ML-DFT-r2SCAN gives a neutral O vacancy in BaMg2(SO4)3 in P1 (O-rich) an E_f of 2.75 eV. ML-DFT-r2SCAN gives a V_Fe^{0} center in FeZn2 in P4/mmm (Fe-rich) an E_f of 0.92 eV.